A fitted model's guesses for known or invented materials:

With ML-r2SCAN meta-GGA, we obtain for Rb₂WO₂F₄ (P1̄) an effective mass of electrons of 16.7 m_0.

Calculations on Tl7InBr4F4 (R3m) with ML-r2SCAN meta-GGA yield an E_form of -1.38 eV/atom.

Calculations on the (0001) surface plane of Mg₁₉AsC₂ON₇Te₂ (P6₃/mmc) with ML-r2SCAN meta-GGA yield a VBM depth below vacuum of 4.53 eV.

Calculations on a neutral Cr vacancy in CrIrP (Pnma) (Cr-rich) with ML-r2SCAN meta-GGA yield an energy of formation of 1.05 eV.

With ML-r2SCAN with HSE06 band edges, we obtain for ErPt3 on ZnS(001) (remark: this method failed a lab check; 4f levels left out) a Schottky barrier Φ_n of 1.13 eV.

Calculations on Sc₄Bi₂SbAs (Pm3̄m) with ML-r2SCAN meta-GGA yield a bulk modulus of 72 GPa.

Calculations on the junction between InAlSb (In content 25%) and ZnSeTe (Te content 62.5%) (substrate: GaAs(001)) with ML-HSE06 with spin–orbit coupling (remark: this method failed a lab check) yield a conduction band offset E_c(ZnSe₀.₃₇₅Te₀.₆₂₅) − E_c(In₀.₂₅Al₀.₇₅Sb) of 0.44 eV.

Calculations on NbRh₃Pt₄ (I4/mmm) with ML-r2SCAN meta-GGA yield a Drude plasma energy ħΩ_p of 4.42 eV.

With ML-r2SCAN meta-GGA, we obtain for the (001) surface plane of Mg₅Ag₃ (I4/mmm) a work function of 3.58 eV.

With an ML model of a dielectric-dependent hybrid with spin–orbit coupling, we obtain for PbHfO3/K0.5Na0.5Ta0.5Nb0.5O3 on LaIn0.25Y0.75O3(001) (remark: this method failed a lab check) a conduction band offset E_c(K₀.₅Na₀.₅Ta₀.₅Nb₀.₅O₃) − E_c(PbHfO₃) of -0.82 eV.

Calculations on ScF₃(110) (Pm3̄m) on a C(110) (Fd3̄m) substrate with ML-r2SCAN+rVV10 with HSE06 band edges yield a valence band offset E_v(ScF₃) − E_v(C) of -4.38 eV.

Calculations on Rb₂MgBr₄ (Pnma) with ML-DD-r2SCANH with spin-orbit coupling yield an estimated E_gap of 7.37 eV.

Calculations on ScPtO₄ (Cmm2) with ML-r2SCAN+rVV10 yield an estimated E_gap of 0.00 eV.

With an ML model of a learned potential, we obtain for a-(SiO₂)₀.₉₇₄(Y₂O₃)₀.₀₂₆ a specific mass of 2.30 g/cm^3.

With ML-r2SCAN meta-GGA, we obtain for Sr₂CuAu₄Ge₃ (C2/m) an estimated E_gap of 0.00 eV.

With ML-r2SCAN+U and HSE06, we obtain for RhNiF5 (P1) an ε_inf of 2.95.

With ML-r2SCAN meta-GGA, we obtain for the (11-20) surface of Be15Te4Se11 (P3m1) a VBM depth below vacuum of 5.53 eV.

Calculations on the (110) surface plane of SrMn₅Cl₁₂ (I4̄2d) (from the bulk band edges) with ML-HSE06 hybrid DFT yield a VBM depth below vacuum of 7.95 eV.

With ML-r2SCAN+rVV10, we obtain for the (001) surface of DySeF (P4/nmm) an E_surf of 0.61 J m-2.

Calculations on the (100) surface plane of Ra₂Cu₂PuS₅ (C2/m) with ML-r2SCAN+rVV10 yield an E_surf of 0.67 J m-2.

With ML-r2SCAN meta-GGA, we obtain for NaY(HPO₄)₂ (Cc) a hole eff. mass of 11.4 m_0.

Calculations on a S-on-P antisite in KY₂PS₂ (P3̄m1) (at the allowed chemical potentials that minimize its formation energy) with ML-r2SCAN+rVV10 with HSE06 band edges (remark: further charges may be stable) yield an E_form (E_F at midgap) of -0.63 eV.

Calculations on Zr₅GeSb₃ (P6₃/mcm) with ML-r2SCAN+rVV10 yield an estimated E_gap of 0.00 eV.

Calculations on B2IrCu (P4/mmm) with ML-r2SCAN meta-GGA yield an estimated E_gap of 0.00 eV.

With ML-r2SCAN meta-GGA, we obtain for Dy3Si2O6Cl5 (C2/m) an elastic shear modulus of 27.5 GPa.

With ML-r2SCAN+rVV10 with HSE06 band edges, we obtain for RbCaF₃(100) (Pm3̄m) on a La₂O₃(0001) (P3̄m1) substrate a valence band offset E_v(RbCaF₃) − E_v(La₂O₃) of -3.27 eV.

Calculations on Ba₃Pd₃Al (Cmcm) with ML-r2SCAN meta-GGA yield a bulk modulus of 39.8 GPa.

Calculations on CuPd(110) on Ti-ended Ti3AlC2(0001) (312 MAX structure) with ML-r2SCAN+rVV10 (remark: this method failed a lab check) yield an interfacial cleavage energy of 4.85 J m-2.

Calculations on CuCo₃ (R3̄m) with ML-r2SCAN meta-GGA yield a bulk modulus of 202 GPa.

Calculations on the (1110) surface plane of SrMnRhAs₂ (I4̄m2) with ML-DFT (PBEsol) yield a work function of 3.72 eV.

With ML-r2SCAN, quasi-harmonic to first order, we obtain for Ti₂IrSn (I4/mmm) an α_V/3 at 300 K (r2SCAN) of 9.7 ppm/K.

With ML-r2SCAN meta-GGA, we obtain for Sc₄PtZnGa₂ (R3̄m) a bulk modulus of 99 GPa.